Machine-learning estimates for materials that may not exist (not calculations).

When Ti3Co2Pd [No. 14] is calculated with ML-DFT (r2SCAN), the formation enthalpy is -0.38 eV per atom. When Ba3Y3BiB2Se12 [No. 12] is calculated with ML-r2SCAN+rVV10, the formation enthalpy is -1.59 eV per atom.